Surrogate-model predictions for materials that may not exist (not first-principles results).

[ML-r²SCAN] LiHo5MgIn2S11 (space group Imma), neutral In vacancy, In-rich: E_f = -0.16 eV
[ML-r²SCAN+rVV10 with HSE06 band edges] KDyS2(10-14)/ZnSiAs2(100) heterointerface (remark: 4f levels left out): valence band offset ΔEv (positive if lower in the substrate) = -1.19 eV
[ML-r²SCAN] Tb2TiSe4 (space group Cm): E_f = -1.91 eV per atom
[ML-r²SCAN+rVV10] Rb2RaCl6 (space group P-1): shear elastic modulus = 7.8 GPa